Rough figures, taken from calculations and perturbed at random

crystal  space group  case  functional  remark  result
diamond cubic silicon  #227  boron-chromium pair (B_Si–Cr_i)  approximate HSE06  -  (+/0) CTL above the VBM 0.09 eV
monoclinic HfO2  P21/c  Sc on Hf's site next to Ti on Hf's site  approximate HSE06  -  (2−/3−) CTL above the VBM 5.47 eV
4H-silicon carbide  -  magnesium-oxygen pair (Mg_Si–O_i)  approximate HSE06  -  (+/0) CTL above the VBM 0.74 eV
theta-alumina  -  magnesium-vacancy pair (Mg_Al–V_Al)  approximate HSE06  Mg_Al–v_Al(-3) may not be converged; Mg_Al–v_Al(-4) may not be converged; Mg_Al–v_Al can rearrange into a lower defect  (3−/4−) CTL above the VBM 2.5 eV
monoclinic ZrO2  P21/c  Cl on O's site next to Ge on Zr's site  approximate HSE06  Cl_O–Ge_Zr(+5) may not be converged; the host may rearrange around Cl_O–Ge_Zr(+5)  (5+/+) CTL above the VBM 0.54 eV
w-aluminum nitride  -  calcium-vacancy pair (Ca_Al–V_N)  approximate HSE06  at or just beyond a band edge in HSE06  (2−/3−) CTL above the VBM 6 eV